Surrogate-model predictions

## wurtzite AlN in P63mc, Be on Al's site next to interstitial N
surrogate HSE results
remark: shallow levels aren't counted
(0/1-) CTL above the VBM: 2.97 eV

## ferroelectric orthorhombic HfO2, substitutional tungsten impurity at the hafnium site neighboring a substitutional tungsten impurity at the hafnium site (W(Hf)–W(Hf))
surrogate HSE results
remark: shallow levels aren't counted
(1-/2-) CTL above the VBM: 4.82 eV

## cubic Y2O3, substitutional silicon impurity at the yttrium site neighboring a substitutional magnesium impurity at the yttrium site (Si(Y)–Mg(Y))
surrogate HSE results
remark: shallow levels aren't counted
(2+/1+) CTL above the VBM: 0.92 eV

## baddeleyite (ZrO2), zirconium on the oxygen site neighboring a substitutional hafnium impurity at the zirconium site (Zr(O)–Hf(Zr))
ML-estimated HSE results
remark: shallow levels aren't counted
(1-/2-) CTL above the VBM: 4.94 eV

## α-Al2O3 in R-3c, no. 167, substitutional zirconium impurity at the aluminum site neighboring a substitutional phosphorus impurity at the oxygen site (Zr(Al)–P(O))
surrogate HSE results
remark: shallow levels aren't counted
(4+/3+) CTL above the VBM: 1.5 eV

## 4H-SiC, substitutional germanium impurity at the silicon site neighboring a substitutional cobalt impurity at the silicon site (Ge(Si)–Co(Si))
estimated HSE results
remark: shallow levels aren't counted
(1+/0) CTL above the VBM: 0.63 eV